Surrogate-model predictions

Compound; Functional; Remark; W_sep [J/m²]
P4/mmm MnGa(001) on R-3m RbNdSe2(10-11); ML-r²SCAN+rVV10; this method failed a lab check: work of separation; 1.02
P-62m Pd2Ge(10-10) on P4/mmm NbRu(101); ML-r²SCAN+rVV10; -; 3.84